Estimates only: a machine-learned model predicted what each named method would give, and no value below is a calculation or measurement. Some random noise has been added.

According to surrogate DFT (r2SCAN), the work of separation after relaxation for Re(0001) on MoO<sub>2</sub>(010) (tugarinovite structure) with 3.7 H atoms per square nanometre trapped beneath the film (remark: not checked against measurements) equals 1.42 J m-2.
The surrogate DFT (r2SCAN) data give the relaxed adhesion energy (work per area to split the interface, minimized over which surface keeps the impurity) for Cr(110) on Ta<sub>2</sub>C(01-11) (anti-CdI2 structure) with a sheet density of 3.4e14 B atoms per cm² between them (remark: not checked against measurements) as 4.87 J m-2.
Density functional theory with surrogate DFT (r2SCAN) puts the relaxed separation work for the Ag(111)/Pd<sub>2</sub>Si(10-11) (Fe2P structure) stack with 0.17 ML of Zr between the layers (remark: not checked against measurements) at 2.1 J m-2.
The short answer is that the surrogate r²SCAN+rVV10 interfacial work of separation (both surfaces relaxed, impurity retained by the one that binds it more strongly) for the interface between Ag(001) and Al<sub>2</sub>O<sub>3</sub>(0001) (corundum structure) containing 7.2 H atoms per square nanometre (remark: this method failed a lab check: a work of adhesion's change between two substrates) is 0.6 J m-2.
